Surrogate-model predictions

formula	theory	remark	work of separation [J/m²]
film of LiAlSi(110) on NaYS2(10-14)	ML-r2SCAN+rVV10	-	0.73
film of VRh3(110) on NdGa2(0001)	ML-r2SCAN+rVV10	-	4.2
film of NbSb2(001) on rhombohedral Ga2O3(01-12)	ML-r2SCAN+rVV10	this method failed a lab check: work of separation	2.47
film of Pd(110) on Hf5Te4(110)	ML-r2SCAN+rVV10	-	3.02
Ga(010)/LaInO3(010) (orthorhombic perovskite type) interface	ML-r2SCAN+rVV10	this method failed a lab check: a work of adhesion's change between two substrates	2.53
film of FeSn(10-10) on VNi3(001)	ML-r2SCAN+rVV10	-	3.4
I4/mmm WSi2(101) on Fm-3m Au(100)	ML-r2SCAN+rVV10	-	2.85
film of TiS2(0001) on BaZnOS(110)	ML-r2SCAN+rVV10	-	0.6
film of Pb(100) on ferroelectric orthorhombic HfO2(100)	ML-r2SCAN+rVV10	this method failed a lab check: work of separation	0.47
film of SiTe2(0001) on VB(010)	ML-r2SCAN+rVV10	-	3.07
Pm-3m RuAl(100) on F-43m InSb(100)	ML-r2SCAN+rVV10	this method failed a lab check: work of separation	3.83
Rh(111)/W2B(101) (CuAl2 type) interface	ML-r2SCAN+rVV10	this method has passed no lab check, and failed one on pairs that react	5.51
R-3c LaAlO3(10-14) on C2/c NdB3O6(10-1)	ML-r2SCAN+rVV10	-	1.18
film of Ti2C(100) on ZrSi(010)	ML-r2SCAN+rVV10	-	2.89
film of HoAs(100) on SrPd2(111)	ML-r2SCAN+rVV10	-	1.44
film of Ag(100) on ZnAl2O4(100)	ML-r2SCAN+rVV10	this method failed a lab check: work of separation	1.09
film of CsBr(110) on InVO4(010)	ML-r2SCAN+rVV10	-	0.49
film of Zr(0001) on NbO(100)	ML-r2SCAN+rVV10	-	4.14
film of Ag3Sn(021) on CuSbS2(001)	ML-r2SCAN+rVV10	this method failed a lab check: work of separation	0.71
film of MgV2O6(10-1) on MgTiO3(0001)	ML-r2SCAN+rVV10	-	0.71
P4/mmm CoPt(100) on P21 Te2O5(001)	ML-r2SCAN+rVV10	this method failed a lab check: work of separation	1.82
Pnma CoB(001) on Pnma GdAlO3(110)	ML-r2SCAN+rVV10	this method failed a lab check: work of separation	1.89
film of Li2S(111) on YTaO4(010)	ML-r2SCAN+rVV10	-	0.79
film of monoclinic Ga2O3(100) on Ba2ZrO4(001)	ML-r2SCAN+rVV10	-	0.92
film of Ti2N(110) on CsHgF3(100)	ML-r2SCAN+rVV10	this method failed a lab check: work of separation	4.83
film of Ta3B2(111) on Nb3B2(111)	ML-r2SCAN+rVV10	-	7.32
film of InBi(102) on Cu(111)	ML-r2SCAN+rVV10	-	1.54
film of CaTi2O4(001) on NaCl(110)	ML-r2SCAN+rVV10	this method failed a lab check: work of separation	0.59
P63/mcm Hf5Si3(10-10) on Fm-3m NiSi2(110)	ML-r2SCAN+rVV10	-	3.69
film of SrPd5(10-10) on cubic TaN(100)	ML-r2SCAN+rVV10	-	3.1
Fm-3m Co2MnSi(110) on C2/c Ba2ZnO3(001)	ML-r2SCAN+rVV10	this method failed a lab check: work of separation	1.13
film of Nb5N6(10-10) on ScB2(11-20)	ML-r2SCAN+rVV10	-	3.85